Surrogate-model predictions

Formula & Case & Theory & Binding energy, neutral complex from neutral partners [eV] \\
\hline
monoclinic HfO2 & nearest-neighbor pair of a Cu atom at an interstitial site and a B atom occupying a Hf site & ML-HSE06 & 5.68 \\